None of the values below was calculated or measured; each is a machine-learned estimate of what the named method would yield. Some random noise has been added.

If ML-r2SCAN+rVV10 is used for the Co(0001)/In2O3(11-20) (corundum structure) interface with 4.4e14 O atoms per square centimetre (remark: this method failed a lab check: a work of adhesion's change between two substrates), the resulting relaxed adhesion energy (work per area to split the interface, minimized over which surface keeps the impurity) is 1.5 J/m².
We consider Zr5Ge3 on Si(001) with the vanadium interstitial at the interface (remark: an idealized interface), for which the ML-r2SCAN dopant segregation energy (best interface site relative to the semiconductor interior, negative if the interface is preferred) is -2.82 eV.
With the ML-r2SCAN functional, the interfacial dopant segregation energy for the Sn_Si substitutional defect at the interface between YPb2 (relaxed from COD 1523371) and Si(111) (remark: an idealized interface) works out to -0.9 eV.
Result for one vanadium atom in an interstitial position attached to a vacancy whose nearest neighbours include two Bi in Ge (Fd-3m), ML-HSE06 level, attachment energy (one extra neutral interstitial joining a neutral cluster, positive if bound): about 1.99 eV.
In the ML-HSE06 description of the defect in silicon made by adding the Cl interstitial to a vacant site bordered by two Sb in substitutional positions (remark: all defects neutral), the interstitial-to-cluster binding energy is 3.5 eV.
